Within ML-hybrid DFT (HSE06), HgW$_2$Se$_2$S$_2$ (space group R-3m) is found to have a predicted bandgap energy of 0.94 eV.

Within ML-hybrid DFT (HSE06), AgPS4 (space group P-1) is found to have a predicted bandgap energy of 1.20 eV.